Output of a DFT surrogate (not first-principles results)

- monoclinic TiNa2O2Se (No. 15): ML-DFT (r2SCAN) electron effective mass 2.38 electron masses
- monoclinic NbMnCaN3 (No. 9), niobium on the manganese site, in the growth that favours it most: ML-r2SCAN with HSE06 band edges (remark: further charges may be stable) formation energy with Fermi level in mid gap 1.42 eV
- orthorhombic Mg3Rb2Te4 (No. 72), rubidium-site vacancy, in the growth that favours it most: ML-r2SCAN+rVV10 with HSE06 band edges (remark: further charges may be stable) formation energy with Fermi level in mid gap 0.00 eV
- P-4m2 AlInP2(100) [zincblende (110)] on Pn-3m SiC2N4(111): ML-r2SCAN+rVV10 with HSE06 band edges valence offset (film less substrate) 1.71 eV
- monoclinic Be3K2Se4 (No. 13), hydrogen interstitial: ML-r2SCAN with HSE06 band edges (remark: further charges may be stable) transition level above valence band (+1/0) 1.43 eV
- Sc3Co4Ge2Si2 (Immm): ML-r2SCAN, quasi-harmonic to first order mean linear thermal expansion at 300 K by r2SCAN 9.9 10⁻⁶/K
- ZnCdTe (Zn content 50%)/magnesium telluride, strained to CdTe (110): ML-HSE06 + spin-orbit coupling (remark: this method failed a lab check) electron barrier from the first layer into the second 0.89 eV
- orthorhombic CrLuP4 (No. 55): ML-DFT (r2SCAN) plasma frequency 1.47 eV
- amorphous SiO2/HfO2 with an oxide layer of 75% Ta and 25% Ag: ML-DFT (r2SCAN) (remark: a learned potential made the glass; this method failed a lab check; the HfO2 is largely crystalline) threshold shift -0.496 V
- monoclinic RbSbS2 (No. 14): ML-r2SCAN and r2SCAN+rVV10 electronic permittivity 5.37
- BaSnAs2 (I4/mcm), (211) surface: ML-r2SCAN+rVV10 surface energy 0.66 J/m²
- monoclinic CeSr2Ba2TeO9 (No. 12): ML-DFT (r2SCAN) static dielectric constant 20.7
- SiGe (110)–cobalt distannide interface: ML-r2SCAN with HSE06 band edges (remark: this method failed a lab check) electron barrier 0.76 eV
- Rh3Ni on amorphous Al2O3: ML-DFT (r2SCAN) (remark: a learned potential made the glass; this method failed a lab check) effective work function 4.79 eV
- RbPt2Ga (Pmna), (001) surface: ML-DFT (r2SCAN) work function 2.01 eV
- hexagonal ScBeY3Se7 (No. 173): ML-DFT (r2SCAN) electron effective mass 1.20 electron masses